{"compound": "triclinic C10H8Cl2N2O3S2Sb2", "space_group": "P-1", "method": "ML-r2SCAN+SOC", "conduction spin splitting coefficient α [eV Å]": 0.0000}
{"compound": "trigonal AgFe3Ir6Zn5", "space_group": "P3m1", "method": "ML-DFT (r2SCAN)", "resistivity times mean free path [×10⁻¹⁶ Ω m²]": 17.1}
{"compound": "Sc2Zn3Ni", "space_group": "P4/mmm", "method": "ML-DFT (r2SCAN)", "resistivity times mean free path along worst axis [×10⁻¹⁶ Ω m²]": 18.7}
{"compound": "Ta11Al3W2C4S3", "space_group": "Cmcm", "method": "ML-DFT (r2SCAN)", "sunlight absorbed by an opaque piece [%]": 41.9}